Estimated by a model fitted to DFT

{"compound": "trigonal GeO₂ (10-10) with an orthorhombic BaAg₂ (121) overlayer", "method": "estimated r2SCAN+rVV10", "remark": "this method failed a lab check: work of separation", "work of separation [J/m²]": 2.23}
{"compound": "cubic CdSe (100) with an antifluorite Rh₂P (100) overlayer", "method": "estimated r2SCAN+rVV10", "remark": "this method failed a lab check: work of separation", "work of separation [J/m²]": 2.56}
{"compound": "monoclinic ZnSiO₃ (110) with a NaCl-type LaBi (100) overlayer", "method": "estimated r2SCAN+rVV10", "remark": "this method failed a lab check: work of separation", "work of separation [J/m²]": 1.15}
{"compound": "Pm-3m SrHg(100) on P4/mbm V3B2(100)", "method": "estimated r2SCAN+rVV10", "work of separation [J/m²]": 2.27}
{"compound": "hexagonal TaSi₂ (10-10) with a hexagonal Hf (0001) overlayer", "method": "estimated r2SCAN+rVV10", "work of separation [J/m²]": 4.15}
{"compound": "Re (0001)/Mo-terminated MoB₂ (0001)", "method": "estimated r2SCAN+rVV10", "remark": "this method has passed no lab check, and failed one on pairs that react", "work of separation [J/m²]": 5.22}
{"compound": "cubic Cs₂PbCl₆ (110) with a tetragonal HfO₂ (100) overlayer", "method": "estimated r2SCAN+rVV10", "work of separation [J/m²]": 0.46}
{"compound": "cubic Laves phase YPt₂ (110) with a hexagonal TaB₂ (0001) overlayer", "method": "estimated r2SCAN+rVV10", "work of separation [J/m²]": 4.49}
{"compound": "hexagonal PtSn (10-10) with a cubic SrHg (100) overlayer", "method": "estimated r2SCAN+rVV10", "work of separation [J/m²]": 1.75}
{"compound": "trigonal MgCl₂ (0001) with a cubic C (100) overlayer", "method": "estimated r2SCAN+rVV10", "work of separation [J/m²]": 0.29}
{"compound": "L12 VRh₃ (100) with a monoclinic NbSb₂ (10-1) overlayer", "method": "estimated r2SCAN+rVV10", "work of separation [J/m²]": 2.98}
{"compound": "β-TeO₃ (01-12) with an α-CdP₂ (010) overlayer", "method": "estimated r2SCAN+rVV10", "work of separation [J/m²]": 2.16}